A fitted model's guesses for possibly hypothetical materials (not calculations).

## amorphous B/Si-doped HfO2 (11 cation % B and 7 cation % Si)
ML-r2SCAN with HSE06's shift results
remark: a learned potential made the glass; this method failed a lab check
estimated optical band gap E_g from the Tauc plot: 5.59 eV

## Sn2Ga2Mg3Te2Cl2O11 [C2/m, No. 12]
ML-r2SCAN+rVV10 results
estimated electronic band gap: 2.14 eV

## (210)-oriented Nb2AgSe4 surface [Pnma, No. 62]
ML-DFT (r2SCAN) results
WF: 4.91 eV

## amorphous Si77Ca20Ti3 oxide
ML-r2SCAN+rVV10 results
remark: a learned potential made the glass
modulus of elasticity: 64 GPa

## amorphous arsenic-antimony-tellurium (9 at.% As, 47 at.% Sb and 44 at.% Te)
ML-r2SCAN+rVV10 results
remark: a learned potential made the glass
gravimetric density: 5.90 g/cm^3

## GaPdNiLa [R3m, No. 160]
ML-r2SCAN, from the Fermi surface results
⟨ω_p⟩: 4.87 eV

## monolayer α-In2Se3 (tetrahedral In down) on Au(110)
ML-r2SCAN+rVV10 with HSE06 band edges results
remark: this method failed a lab check
n-SBH: 0.31 eV

## GaIn3P4 [P-43m, No. 215], P self-interstitial (P_i)
ML-r2SCAN with HSE06 band edges results
remark: further charges may be stable
charge-state transition level (+1/0) referenced to the VBM: 0.98 eV